Estimated by a model fitted to DFT

bixbyite In2O3, Ag on In's site next to W on In's site
functional: ML-estimated HSE06
energy released by the reaction Ag_In(0) + W_In(+3) → Ag_In–W_In(+3): 0.48 eV

hexagonal BN, substitutional Ca on the B site directly beside an empty N lattice site
functional: surrogate HSE06
binding energy (positive if they attract) (Ca_B(-1) + v_N(+1) → Ca_B–v_N(0)): 4.81 eV